Machine-learning estimates, not calculations

When tetragonal MnAl(001) on an orthorhombic GdScO$_3$(110) substrate is calculated with ML-r2SCAN+rVV10 (remark: this method failed a lab check: work of separation), the separation work is 1.64 J/m^2.
We ran ML-r2SCAN+rVV10 on hexagonal CoSn(0001) on a cubic Na$_2$S(111) substrate (remark: this method failed a lab check: work of separation) and found that its separation work is 0.5 J/m^2.
When cubic LaPt$_2$(110) on a monoclinic Hf$_2$Te(001) substrate is calculated with ML-r2SCAN+rVV10, the separation work is 1.92 J/m^2.
When cubic MgAl$_2$O$_4$(111) on an orthorhombic SrZnO$_2$(001) substrate is calculated with ML-r2SCAN+rVV10, the separation work is 2.36 J/m^2.